Surrogate-model predictions (not first-principles results).

When Sc4C3(100) (I-43d) on a MgBr2(0001) (P-3m1) substrate is calculated with ML-r2SCAN+rVV10 with HSE06 band edges, the conduction band discontinuity ΔEc (positive if higher in Sc4C3) is 0.73 eV.